ML-r²SCAN predicts that Ta2Pd9Te (space group P4/mmm) has a 650 nm reflectance of 58.0 %. ML-r²SCAN gives Ta2Sc (space group P-43m) (remark: probably metallic, and in good metals electrons carry most of the heat) an amorphous limit of the lattice thermal conductivity of 0.571 W/(m K). ML-r²SCAN predicts that Ta2Pd9Ag (space group P4/mmm) has an E_coh with spin-orbit coupling of 4.98 eV atom⁻¹. ML-r²SCAN gives ScW2 (space group P-1) a plasmonic quality factor −ε1/ε2 at 633 nm of 0.03.